Values estimated by a neural network for real and hypothetical materials (not simulated directly)

1. glassy 69SnO2-23WO3-8GeO2 (mol%): ML-r2SCAN with HSE06's shift (remark: a learned potential made the glass; this method failed a lab check) predicted E_g (Tauc) 3.4 eV
2. glassy 86La2O3·14Al2O3: ML-r2SCAN with HSE06's shift (remark: a learned potential made the glass; this method failed a lab check) predicted E_g (Tauc) 5.0 eV
3. amorphous Nb71P29 oxide: ML-r2SCAN with HSE06's shift (remark: a learned potential made the glass; this method failed a lab check) predicted E_g (Tauc) 4.2 eV
4. amorphous N64Y36 oxide: ML-r2SCAN with HSE06's shift (remark: a learned potential made the glass; this method failed a lab check) predicted E_g (Tauc) 4.5 eV
5. glassy Ge41Sb14Se45: ML-r2SCAN with HSE06's shift (remark: a learned potential made the glass; this method failed a lab check) predicted E_g (Tauc) 0.7 eV
6. amorphous Sb59Si15Te26: ML-r2SCAN with HSE06's shift (remark: a learned potential made the glass; this method failed a lab check) predicted E_g (Tauc) 0.3 eV
7. amorphous Zn50Ge37Mo10Sn3 oxide: ML-r2SCAN with HSE06's shift (remark: a learned potential made the glass; this method failed a lab check) predicted E_g (Tauc) 3.7 eV
8. amorphous Zr79Hf21 oxynitride with 23% N: ML-r2SCAN with HSE06's shift (remark: a learned potential made the glass; this method failed a lab check) predicted E_g (Tauc) 3.6 eV
9. amorphous Ge35Ga11Te25Se29: ML-r2SCAN with HSE06's shift (remark: a learned potential made the glass; this method failed a lab check) predicted E_g (Tauc) 0.7 eV
10. glassy Ba32Ca21Sn11Se36: ML-r2SCAN with HSE06's shift (remark: a learned potential made the glass; this method failed a lab check) predicted E_g (Tauc) 1.9 eV
11. glassy Si34As16Ga50: ML-r2SCAN with HSE06's shift (remark: a learned potential made the glass; this method failed a lab check) predicted E_g (Tauc) 1.1 eV
12. glassy 95P2O5·5Nb2O5: ML-r2SCAN with HSE06's shift (remark: a learned potential made the glass; this method failed a lab check) predicted E_g (Tauc) 5.1 eV
13. glassy 58.8ZrO2-26.8SiO2-11.3TeO2-3.1Al2O3 (mol%): ML-r2SCAN with HSE06's shift (remark: a learned potential made the glass; this method failed a lab check) predicted E_g (Tauc) 4.8 eV
14. glassy 36.2SiO2-17.4B2O3-16.8Al2O3-29.5BaO (mol%): ML-r2SCAN with HSE06's shift (remark: a learned potential made the glass; this method failed a lab check) predicted E_g (Tauc) 6.4 eV
15. glassy Si47Te32Ag21: ML-r2SCAN with HSE06's shift (remark: a learned potential made the glass; this method failed a lab check) predicted E_g (Tauc) 0.6 eV
16. glassy 61.2TeO2-17.6Al2O3-21.2SiO2 (mol%): ML-r2SCAN with HSE06's shift (remark: a learned potential made the glass; this method failed a lab check) predicted E_g (Tauc) 3.9 eV